Output of a DFT surrogate for materials that may not exist.

Task: estimate the ML-r²SCAN result for Mn4V2Ga4TePd2 (P-3m1).
Answer: V/N 16 Å^3/atom

Q: What does ML-r²SCAN give for Mo5HgB4 (Pmmm)?
A: The Debye characteristic temperature is 504 K.

Task: estimate the ML-r²SCAN+rVV10 result for MgHfOx glass (Mg:Hf = 57:43) (remark: a learned potential made the glass).
Answer: mean cation coordination number 5.5

Task: estimate the ML-OFR2 result for BaYb2Ru3 (P63/mmc).
Answer: absolute value of the spin polarization at EF 31 %